These calculated values have been blurred a little, so none is exact

Task: estimate the approximate r2SCAN meta-GGA result for interstitial O diffusion in zinc-blende boron nitride (F-43m) (charge state 0).
Answer: Em (3D) 1.86 eV

Q: What does approximate HSE06 hybrid DFT give for Y at the Al position adjacent to Zr at the Al position in 2H-aluminum nitride?
A: The E_bind (Y(Al)⁰ + Zr(Al)⁺¹ ⇌ (Y(Al)–Zr(Al))⁺¹, > 0 is attractive) is 0.48 eV.

Q: What does approximate HSE06 hybrid DFT give for Lu at the Hf position adjacent to Sc at the Hf position in monoclinic hafnia (P2_1/c)?
A: The E_bind (Fermi level in the middle of the gap, > 0 is attractive) is -0.2 eV.

Task: estimate the approximate HSE06 hybrid DFT result for C at the O position adjacent to Sn at the Ga position in β-gallium(III) oxide.
Answer: E(+1/−1) - E_VBM 2.81 eV

Task: estimate the approximate HSE06 hybrid DFT result for B at the Si position adjacent to a K interstitial defect in α-quartz silicon dioxide (P3_221) (remark: the host may rearrange around B_Si–K_i(-2); some electrons of B_Si–K_i(-2) may be the host's own).
Answer: E(0/−2) - E_VBM 7.49 eV

Q: What does approximate r2SCAN meta-GGA give for Sb migration by the interstitial mechanism in ZnTe (F-43m) (zinc-blende, charge +1)?
A: The Em (3D) is 0.67 eV.

Q: What does approximate r2SCAN meta-GGA give for interstitial As diffusion in bixbyite yttria (Ia-3) (charge state +3)?
A: The Em (3D) is 2.22 eV.

Task: estimate the approximate HSE06 hybrid DFT result for a substitutional P atom adjacent to a substitutional S atom in diamond cubic silicon.
Answer: E_bind (P(Si)⁺¹ + S(Si)⁰ + e⁻ ⇌ (P(Si)–S(Si))⁰, > 0 is attractive) 1.31 eV

Q: What does approximate HSE06 hybrid DFT give for O on S's site next to O on S's site in 2H-WS2 (P63/mmc)?
A: The E_bind (O(S)⁰ + O(S)⁰ ⇌ (O(S)–O(S))⁰, > 0 is attractive) is 0.83 eV.

Task: estimate the approximate HSE06 hybrid DFT result for a zinc divacancy in zinc-blende ZnSe (remark: v_Zn–v_Zn can rearrange into a lower defect).
Answer: E_bind (Fermi level in the middle of the gap, > 0 is attractive) -0.13 eV

Q: What does approximate HSE06 hybrid DFT give for Nb at the Zr position adjacent to an O vacancy defect in baddeleyite (zirconium dioxide)?
A: The E(+3/+2) - E_VBM is 3.67 eV.

Q: What does approximate HSE06 hybrid DFT give for La at the Al position adjacent to a Cu interstitial defect in α-aluminum oxide (remark: La_Al–Cu_i(+2) is lower with its parts further apart)?
A: The E_CBM - E(+2/+1) is 5.5 eV.

Q: What does approximate r2SCAN meta-GGA give for vacancy-mediated B diffusion on the Si sublattice in 4H-silicon carbide (P6_3mc) (charge state -2, unpaired electrons: 3)?
A: The Em in the (0 0 1) plane is 3.76 eV.

Task: estimate the approximate HSE06 hybrid DFT result for Ge at the Ga position adjacent to a F interstitial defect in wurtzite gallium(III) nitride (P6_3mc) (remark: F_i can rearrange into a lower defect).
Answer: E_bind (Ge(Ga)⁺¹ + F(i)⁺¹ ⇌ (Ge(Ga)–F(i))⁺², > 0 is attractive) -0.5 eV

Task: estimate the approximate r2SCAN meta-GGA result for vacancy-mediated Ti diffusion on the Al sublattice in zinc-blende aluminum arsenide (F-43m) (charge state -2).
Answer: Em (3D) 2.07 eV

Task: estimate the approximate HSE06 hybrid DFT result for Ga at the Ge position adjacent to an O vacancy defect in tetragonal germania.
Answer: E_bind (Ga(Ge)⁻¹ + Vac(O)⁰ ⇌ (Ga(Ge)–Vac(O))⁻¹, > 0 is attractive) 0.64 eV

Task: estimate the approximate HSE06 hybrid DFT result for La at the Hf position adjacent to Sc at the Hf position in HZO (HfZrO4) (Pc) (an ordered alloy) (remark: the host may rearrange around La_Hf–Sc_Hf(0)).
Answer: E_bind (La(Hf)⁰ + Sc(Hf)⁰ ⇌ (La(Hf)–Sc(Hf))⁰, > 0 is attractive) 0.97 eV

Task: estimate the approximate HSE06 hybrid DFT result for Al at the La position adjacent to Y at the La position in hexagonal lanthana (P-3m1) (remark: the host may rearrange around Al_La–Y_La(+1)).
Answer: E(+1/0) - E_VBM 0.5 eV

Q: What does approximate HSE06 hybrid DFT give for Ga on P's site in zinc-blende InP (F-43m) (remark: Ga_P(+1) can rearrange into a lower defect)?
A: The E_CBM - E(+4/+1) is 1.3 eV.

Task: estimate the approximate HSE06 hybrid DFT result for Na at the Ca position adjacent to Y at the Ca position in calcium fluoride (CaF2) (Fm-3m).
Answer: E_bind (neutral defects, > 0 is attractive) 8.19 eV

Q: What does approximate HSE06 hybrid DFT give for P at the Si position adjacent to a Si vacancy defect in zinc-blende SiGe (an ordered alloy) (remark: P_Si–v_Si(-1) can rearrange into a lower defect; P_Si–v_Si can rearrange into a lower defect)?
A: The E(0/−1) - E_VBM is 0.33 eV.

Q: What does approximate HSE06 hybrid DFT give for B on C's site next to a vacancy of C in C (Fd-3m) (remark: B_C–v_C(-3) may not be converged)?
A: The E_bind (Fermi level at the conduction band minimum, > 0 is attractive) is -1.11 eV.

Task: estimate the approximate HSE06 hybrid DFT result for La at the Hf position adjacent to La at the Hf position in zircon-type hafnium orthosilicate.
Answer: E_bind (La(Hf)⁰ + La(Hf)⁺¹ ⇌ (La(Hf)–La(Hf))⁺¹, > 0 is attractive) -0.06 eV

Q: What does approximate HSE06 hybrid DFT give for N on O's site next to a vacancy of La in rhombohedral LaAlO3 (R-3c)?
A: The E(+3/+2) - E_VBM is -0.03 eV.